compound & theory & remark & work of separation [J/m^2] \\
\hline
bilayer CuI & ML-r2SCAN+rVV10 & this method failed a lab check & 0.255 \\
2L-MgGa$_{2}$Te$_{4}$ & ML-r2SCAN+rVV10 & this method failed a lab check & 0.243 \\
2L-MnO & ML-r2SCAN+rVV10 & this method failed a lab check & 0.434 \\
2L-GaSiSe & ML-r2SCAN+rVV10 & this method failed a lab check & 0.249 \\